C9H11Cl2SbO5 [P-1, No. 2] / ML-r2SCAN + SOC / conduction spin splitting: 0.0 meV
TiS2 [R3m], (0001) surface, from the bulk band edges / ML-HSE06 / electron affinity: 5.71 eV
La3ZrAs4 [Cmmm] / ML-r2SCAN+rVV10 / volume: 26.6 Å³/atom
BaGa2Se2S2O12 [P-1, No. 2] / ML-r2SCAN+U / gap slope with pressure: 24 meV/GPa
CsW6N9 [P-62m, No. 189] / ML-r²SCAN / absorption of a small sphere in water (400 to 700 nm): 6.50 μm²/μm³
Na8GeSb4 [Fd-3m, No. 227], 300 K / ML-r2SCAN+rVV10 / heat capacity weighted anharmonic linewidth percent of frequency: 3.73
Cu2AgNi8 [C2/m, No. 12] / ML-r²SCAN / least unscreened plasma energy over polarisations: 5.04 eV
Mo6Ga2B [P-62m, No. 189] / ML-r²SCAN / interband ε2 (1.25 eV): 36.9